Estimates, from a fitted model

Columns: ML-estimated total thermal conductivity [W/(m K)]; ML-estimated formation enthalpy [eV per atom]; ML-estimated atomic volume Ω [Å³]; ML-estimated Debye temperature Θ_D [K]
BiVNbP is 5.7, -0.52, 18.0, 297
HoSeF is 3.88, -3.13, 21, 274
BaTiTe3 is 0.53, -1.26, 32, 171
SnNa2As2 is 1.65, -0.41, 26, 229
Gd0.75Pr0.25NiSb is 1.84, -0.95, 21, 291
BiCuSF2 is 0.92, -1.42, 16.1, 247
YSiSb is 15.9, -0.81, 23, 336
TlCaF3 is 1.38, -3.18, 17.3, 263
SnBeSb2 is 8.5, -0.01, 27, 275
CdGaPS is 9.6, -0.66, 22, 307
Bi2Se2O is 1.06, -0.65, 24, 178
Ag3NbS3.56Se0.44 is 0.64, -0.52, 25, 181
Li1.92Ag0.08S is 4.17, -1.43, 15.9, 504
Zr1.12Ir0.588Co0.392Sb0.9 is 7.6, -0.92, 19.7, 312
Ta2La4Fe3O14 is 2.11, -3.06, 12.9, 389
Fe4Si7 is 14.7, -0.34, 12.3, 732
Hf3Ni3As4 is 3.33, -0.85, 15.6, 336
TlO is 1.95, -0.78, 17.6, 164
TlPSe4Hg is 0.456, -0.29, 28, 136
Ru2V2Ba2NaO3 is 2.42, -1.69, 16.3, 297
W6Pb4V2S21 is 1.66, -0.68, 21, 215
Hg2Mg2Yb is 36.2, -0.43, 24, 185
YLuK2F8 is 2.74, -4.02, 15.1, 328
CrGa2As2P is 4.45, -0.41, 19.2, 316
AlLiS2 is 10.4, -1.50, 19.7, 420
Co2InTi is 27.7, -0.35, 13.9, 391
GdDyO3 is 2.41, -3.84, 14.4, 397
Li0.95Rb0.05Ni0.3Al0.2Co0.5O2 is 4.14, -1.96, 8.6, 592
Al3Y9Gd2O21 is 3.18, -3.83, 13.7, 491
B0.1Ga0.9As is 8.9, -0.36, 22, 352
Er2HoGeBr5 is 0.86, -1.84, 31, 175
Se1.85Pt0.97Pd0.03 is 4.49, -0.36, 20, 204